Surrogate-model predictions

cubic Nb₃Pt(100)/cubic LaRh₂(100) | ML-predicted r2SCAN+rVV10 | work of separation per unit area 4.55 J m-2
P-421c Pd4Se(100) on Cmcm NiB(110) | ML-predicted r2SCAN+rVV10 | work of separation per unit area 3.52 J m-2
P42/mnm Ti2N(111) on Cmmm Ta5B6(010) | ML-predicted r2SCAN+rVV10 | work of separation per unit area 5.26 J m-2
cubic cesium hexachlorostannate (111)/hexagonal zinc sulfide (0001)B | ML-predicted r2SCAN+rVV10 | work of separation per unit area 0.28 J m-2
cubic Pd₃Sn(100)/cubic YZn(100) | ML-predicted r2SCAN+rVV10 | work of separation per unit area 3.96 J m-2
B20 PdGa(100)/tetragonal tantalum dioxide (100) | ML-predicted r2SCAN+rVV10 | work of separation per unit area 1.1 J m-2
interface between bismuth(0001) and cuprous oxide (111) (cuprite type) | ML-predicted r2SCAN+rVV10 (remark: this method failed a lab check: a work of adhesion's change between two substrates) | interface separation energy 0.84 J m-2
Fd-3m PrMg2(100) on F-43m HfPdSn(110) | ML-predicted r2SCAN+rVV10 (remark: this method failed a lab check: work of separation) | work of separation per unit area 2.43 J m-2
rhombohedral indium monoselenide (0001)/cubic sodium selenide (111) | ML-predicted r2SCAN+rVV10 | work of separation per unit area 0.2 J m-2
tetragonal Hf₅Te₄(110)/monoclinic lanthanum tantalate (100) | ML-predicted r2SCAN+rVV10 (remark: this method failed a lab check: work of separation) | work of separation per unit area 0.94 J m-2
P63/mmc Nb2GaC(0001) on Pm-3n V3Ge(111) | ML-predicted r2SCAN+rVV10 | work of separation per unit area 4.26 J m-2
Pnma ZrGe(001) on Cmcm CaAg(001) | ML-predicted r2SCAN+rVV10 | work of separation per unit area 1.67 J m-2
cubic LuRh₂(110)/rhombohedral LiPb(101̄1) | ML-predicted r2SCAN+rVV10 | work of separation per unit area 2.58 J m-2
tetragonal manganese aluminum (001)/tetragonal Hf₂Ge(211) | ML-predicted r2SCAN+rVV10 | work of separation per unit area 3.57 J m-2
Fm-3m Pd(100) on C2/c Li3TaO4(001) | ML-predicted r2SCAN+rVV10 (remark: this method failed a lab check: work of separation) | work of separation per unit area 1.14 J m-2
cubic carbon(111)/hexagonal neodymium oxide (0001) | ML-predicted r2SCAN+rVV10 | work of separation per unit area 1.81 J m-2
tetragonal Nb₃Si₂(100)/γ-AgI(110) | ML-predicted r2SCAN+rVV10 (remark: this method failed a lab check: work of separation) | work of separation per unit area 1.8 J m-2
I4/mmm In(101) on Fm-3m Ag(110) | ML-predicted r2SCAN+rVV10 | work of separation per unit area 1.69 J m-2
cubic zinc gallate (100)/stannite Cu₂CdGeTe₄(001) | ML-predicted r2SCAN+rVV10 | work of separation per unit area 0.97 J m-2
interface between zirconium(0001) and B-terminated magnesium diboride (101̄4) (aluminium diboride type) | ML-predicted r2SCAN+rVV10 (remark: this method has passed no lab check, and failed one on pairs that react) | interface separation energy 3.55 J m-2
F-43m GaSb(110) on Imma Zn2SnO4(010) [spinel (110)] | ML-predicted r2SCAN+rVV10 | work of separation per unit area 1.46 J m-2
perovskite gadolinium scandate (110)/orthorhombic AlGaN₂(100) [wurtzite (11-20)] | ML-predicted r2SCAN+rVV10 | work of separation per unit area 2.58 J m-2
cubic lanthanum monotelluride (100)/tetragonal zirconia(001) | ML-predicted r2SCAN+rVV10 (remark: this method failed a lab check: work of separation) | work of separation per unit area 0.94 J m-2
hexagonal SrPd₅(101̄0)/cubic cobalt disilicide (110) | ML-predicted r2SCAN+rVV10 | work of separation per unit area 4.02 J m-2
tetragonal magnesium fluoride (100)/hexagonal SrAgP(0001) | ML-predicted r2SCAN+rVV10 | work of separation per unit area 0.64 J m-2
hexagonal hafnium(101̄1)/spinel silver molybdate (111) | ML-predicted r2SCAN+rVV10 (remark: this method failed a lab check: work of separation) | work of separation per unit area 3.96 J m-2
R-3m NaErS2(0001) on P-6m2 InSe(0001) | ML-predicted r2SCAN+rVV10 | work of separation per unit area 0.24 J m-2
Im-3m Nb(111) on Fm-3m BaO(100) | ML-predicted r2SCAN+rVV10 (remark: this method failed a lab check: work of separation) | work of separation per unit area 1.83 J m-2
Fm-3m ThP(100) on Pnma SrH2(011) | ML-predicted r2SCAN+rVV10 (remark: this method failed a lab check: work of separation) | work of separation per unit area 1.01 J m-2
fcc platinum(111)/monoclinic Ni₃Sn₄(201̄) | ML-predicted r2SCAN+rVV10 | work of separation per unit area 3.2 J m-2
rhombohedral thallium antimony telluride (112̄0)/cubic magnesium selenide (100) | ML-predicted r2SCAN+rVV10 | work of separation per unit area 0.35 J m-2
Ir(001) on Nb2C(0001) (anti-CdI2 structure) | ML-predicted r2SCAN+rVV10 (remark: this method has passed no lab check, and failed one on pairs that react) | interface separation energy 6.98 J m-2